compound, symmetry, method, ρ(300 K) [micro-ohm cm]
LaScZn17, Pmma, ML-DFT-r2SCAN, 22.7
orthorhombic silver ruthenium oxide (AgRu3O6), "Cmmm, No. 65", ML-DFT-PBEsol, 54
hexagonal titanium mercury boride (Ti5HgB8), "P-6m2, No. 187", ML-DFT-PBEsol, 13.6
FeCo3As3P, Cmc21, ML-DFT-r2SCAN, 47
rhombohedral intermetallic Nb3Mn8Ga, "R3m, No. 160", ML-DFT-r2SCAN, 134
rhombohedral YIn2Fe2AsN2, "R-3, No. 148", ML-DFT-r2SCAN, 75
orthorhombic intermetallic Ta3VPtRh2, "Ima2, No. 46", ML-PBEsol + spin-orbit coupling, 61
tetragonal intermetallic Pt5ZnAg, "P4/mmm, No. 123", ML-PBEsol + spin-orbit coupling, 17.4
Y6NiSn2, P-62m, ML-DFT-r2SCAN, 92
tetragonal intermetallic Dy3Cu4Co2, "P-4, No. 81", ML-DFT-r2SCAN, 65
monoclinic nickel silicide (Ni3Si), "C2/m, No. 12", ML-PBEsol + spin-orbit coupling, 24.0
ScMnN, F-43m, ML-DFT-r2SCAN, 45.7
hexagonal intermetallic RaPt2, "P6/mmm, No. 191", ML-DFT-r2SCAN, 19.7
cubic intermetallic Ca4Bi3, "I-43d, No. 220", ML-DFT-r2SCAN, 124
orthorhombic La7C2Bi3, "Cmmm, No. 65", ML-DFT-r2SCAN, 116
tetragonal barium palladium phosphide (BaPd2P2), "I4/mmm, No. 139", ML-DFT-r2SCAN, 28.5
tetragonal intermetallic CrV4, "I4/m, No. 87", ML-DFT-r2SCAN, 29.7
tetragonal intermetallic CoGa3Be5, "I4mm, No. 107", ML-DFT-PBEsol, 17.6
tetragonal Co2Si3P, "P-4m2, No. 115", ML-DFT-r2SCAN, 13.2
tetragonal intermetallic CaAuAl3, "I4mm, No. 107", ML-DFT-r2SCAN, 10.7
hexagonal niobium chromium silicide (Nb2Cr3Si), "P63/mmc, No. 194", ML-DFT-PBEsol, 36.4
tetragonal intermetallic CrIr2Zn, "P4/mmm, No. 123", ML-DFT-r2SCAN, 17.7
Mo5Co4Si10, P4/mbm, ML-DFT-PBEsol, 66
orthorhombic SbTe, "Imm2, No. 44", ML-DFT-r2SCAN, 79